| compound | symmetry | case | method | remark | result |
|---|---|---|---|---|---|
| orthorhombic disilicon dinitride oxide (110)/tetragonal Ba2OTe(001) interface | - | - | ML-r2SCAN+rVV10 with HSE06 band edges | - | barrier height for holes going from Si2N2O to Ba2OTe -1.61 eV |
| Cu(001) on NaF(110) (rock salt structure) | - | - | ML-r2SCAN+rVV10 with HSE06 band edges | - | n-type barrier height 3.41 eV |
| titanium carbide–silicon(001) interface, with segregated Ti | - | - | ML-r2SCAN with HSE06 band edges | this method failed a lab check | n-type barrier height 0.34 eV |
| (In,Ga)O_x-inserted amorphous SiO2/HfO2 (inserted cations: 75% In, 25% Ga) | - | - | ML-r²SCAN | a learned potential made the glass; this method failed a lab check; the HfO2 is largely crystalline | Vth change -0.109 V |
| FSi2P3 | P321 | (10-10) surface | ML-r²SCAN | - | surface energy 0.49 J/m² |
| amorphous B55Si33Al9Fe3 oxynitride with 58% N | - | - | ML-r2SCAN with HSE06's shift | a learned potential made the glass; this method failed a lab check | estimated band gap energy by the Tauc method 4.44 eV |
| V3Pt–gallium nitride (000-1) interface | - | - | ML-r2SCAN with HSE06 band edges | this method failed a lab check | n-type barrier height 1.13 eV |
| niobium carbide (100)/1L zirconium triselenide contact | - | - | ML-r2SCAN+rVV10 with HSE06 band edges | this method failed a lab check | n-type barrier height 0.39 eV |